AuAl₂N₃ (Cmc2₁, no. 36) was studied in ML-r2SCAN, where its refractive index equals 2.5.
Within ML-HSE06, K3BaMnN3 (R-3) is found to have a refractive index of 2.1.
Within ML-r2SCAN, ordered Ga₀.₈₇₅In₀.₁₂₅P (F4̄3m, no. 216) is found to have a refractive index of 3.1.
barium orthotitanate (Ba₂TiO₄) (P2₁/m, no. 11) was studied in ML-r2SCAN and r2SCAN+rVV10, where its refractive index equals 1.9.
Within ML-HSE06, UIn₇Ga₇Ag₁₅Se₂₈S₃ (P1, no. 1) is found to have a refractive index of 2.6.
zinc orthoarsenate (Zn₃(AsO₄)₂) (P2₁/c, no. 14) was studied in ML-r2SCAN, where its refractive index equals 1.8.
Ca3Zr2O7 (Cmcm) was studied in ML-PBE0, of the electrons alone, at long wavelengths, where its refractive index equals 1.9.
Within ML-HSE06, Cr2Ge2O7 (Fd-3m) is found to have a refractive index of 2.1.